# Surrogate-model predictions for known or invented materials (not first-principles results)

## monoclinic Pb$_7$Sb$_4$S$_{13}$ (C2/m, No. 12)
ML-HSE06 with spin-orbit coupling results
predicted E$_g$: 0.97 eV

## La2Fe2C3 (C2/m)
ML-r2SCAN results
predicted E$_g$: 0.00 eV

## monoclinic CeRuPtBr$_9$ (Cc, No. 9)
ML-r2SCAN+rVV10 results
bulk modulus: 16.3 GPa

## orthorhombic NdAlO$_3$ (Pnma, No. 62)
ML-r2SCAN and HSE06 results
high-frequency relative permittivity: 3.99